compound & symmetry & theory & resistivity × MFP along the best axis [×10⁻¹⁶ Ω m²] \\
\hline
Yb2Ni3Ge5 & Ibam & ML-r²SCAN & 18 \\
rhombohedral V$_{6}$Ni$_{4}$W$_{7}$ & R$\bar{3}$m, No. 166 & ML-r²SCAN & 17 \\
hexagonal Hf$_{5}$ZnSb$_{3}$ & P6$_{3}$/mcm, No. 193 & ML-r²SCAN & 22 \\
tetragonal Y$_{2}$MgGa$_{2}$ & P4/mbm, No. 127 & ML-r²SCAN & 15 \\
rhombohedral MgPtGaAl$_{2}$ & R$\bar{3}$, No. 148 & ML-r²SCAN & 18 \\
tetragonal Ag$_{2}$ZnSn & P4/mmm, No. 123 & ML-r²SCAN & 9 \\
orthorhombic Sc$_{3}$Cu$_{4}$Sn$_{2}$Si$_{2}$ & Immm, No. 71 & ML-r²SCAN & 23 \\
tetragonal Ba$_{5}$CoP$_{4}$ & P4/mmm, No. 123 & ML-r²SCAN & 73 \\
Li5Hf3Se8 & R-3m & ML-r2SCAN+rVV10 & 29 \\
monoclinic Sr$_{2}$PtBi$_{2}$ & C2/m, No. 12 & ML-r²SCAN & 23 \\
tetragonal Ca$_{2}$Pt$_{3}$CuSi$_{4}$ & P$\bar{4}$m2, No. 115 & ML-r²SCAN & 10 \\
monoclinic Sr$_{5}$Bi$_{2}$P & C2/c, No. 15 & ML-r2SCAN+rVV10 & 474 \\
Hf2Nb9Al9Ni4 & Pnma & ML-r²SCAN & 21 \\
tetragonal Y$_{4}$ZnGa$_{8}$Ni$_{6}$Pd & I$\bar{4}$m2, No. 119 & ML-r²SCAN & 9 \\
hexagonal Nb$_{6}$SiTe$_{2}$ & P$\bar{6}$2m, No. 189 & ML-r²SCAN & 17 \\
orthorhombic Hf$_{2}$Ir$_{2}$Zn & Immm, No. 71 & ML-r²SCAN & 9 \\
hexagonal HfTaTiGaC & P6$_{3}$/mmc, No. 194 & ML-r²SCAN & 19 \\
TaRh2Zn & Pmmn & ML-r²SCAN & 9 \\
monoclinic BaPd$_{2}$Ge$_{2}$ & P2$_{1}$/m, No. 11 & ML-r²SCAN & 12 \\
monoclinic Mg$_{2}$In$_{6}$Ga$_{7}$Ge & C2/m, No. 12 & ML-r²SCAN & 11 \\
MgOsCuZn & Cm & ML-r²SCAN & 11 \\
orthorhombic Sr$_{2}$NiAuHf$_{4}$ & Amm2, No. 38 & ML-r²SCAN & 16 \\
hexagonal Sr$_{3}$Al$_{6}$Co$_{2}$Si$_{11}$Pt$_{5}$ & P6$_{3}$mc, No. 186 & ML-r²SCAN & 24 \\
YbCoY5 & P4/mmm & ML-r²SCAN & 27 \\